Surrogate-model predictions.

monoclinic V2O5(001)/tetragonal Zr3GeO8(001)
functional: ML-r2SCAN+rVV10 with HSE06 band edges
ΔEv (V2O5 relative to Zr3GeO8): -1.2 eV

tetragonal Cu2ZnGeS4(110)/trigonal SrMg2N2(10-11), coincidence cell 3
functional: ML-r2SCAN+rVV10 with HSE06 band edges
ΔEv (Cu2ZnGeS4 relative to SrMg2N2): -0.5 eV

cubic Cs2PbCl6(111)/rhombohedral RbLaO2(10-14)
functional: ML-r2SCAN+rVV10 with HSE06 band edges
ΔEv (Cs2PbCl6 relative to RbLaO2): -1.6 eV

trigonal Se(10-10)/post-perovskite CaPtO3(010)
functional: ML-r2SCAN+rVV10 with HSE06 band edges
ΔEv (Se relative to CaPtO3): 0.4 eV

trigonal MgBr2(0001)/cubic GaP(110)
functional: ML-r2SCAN+rVV10 with HSE06 band edges
ΔEv (MgBr2 relative to GaP): -2.3 eV

Pm-3m ScF3(110) on P63/mmc AgAlO2(10-10)
functional: ML-r2SCAN+rVV10 with HSE06 band edges
ΔEv (ScF3 relative to AgAlO2): -4.3 eV

rhombohedral SrCN2(11-20)/cubic SrSe(100)
functional: ML-r2SCAN+rVV10 with HSE06 band edges
ΔEv (SrCN2 relative to SrSe): -0.8 eV

cubic MnO(100)/rhombohedral Sb2Te3(0001)
functional: ML-r2SCAN+rVV10 with HSE06 band edges
ΔEv (MnO relative to Sb2Te3): -0.5 eV

cubic PbF2(111)/orthorhombic GeS(100)
functional: ML-r2SCAN+rVV10 with HSE06 band edges
ΔEv (PbF2 relative to GeS): -2.5 eV

SiC(110) [F-43m]/hexagonal CdS(10-10)
functional: ML-r2SCAN+rVV10 with HSE06 band edges
ΔEv (SiC relative to CdS): 0.2 eV

cubic C(100)/anosovite-type Ta3N5(110)
functional: ML-r2SCAN+rVV10 with HSE06 band edges
ΔEv (C relative to Ta3N5): 0.8 eV

Pnnm FeAs2(010) on Ia-3 Lu2O3(110)
functional: ML-r2SCAN+rVV10 with HSE06 band edges
ΔEv (FeAs2 relative to Lu2O3): 2.0 eV